According to ML-r2SCAN+rVV10, amorphous Al58Mg23Zr19 oxide (remark: a learned potential made the glass) has an elastic modulus of 140 GPa.

According to an ML model of the study of adsorption in HSE06 (starting from r2SCAN's structures), the (001) surface plane of tetragonal In2MoTl9 (space group P4/mmm) has a ΔE_ads(CH3) at the HSE06 level of 1.2 eV.